Values estimated by a neural network for real and hypothetical materials:

[ML-r²SCAN] La8Sc8SbAsTe20Br2 (P1): bulk modulus B = 44.9 GPa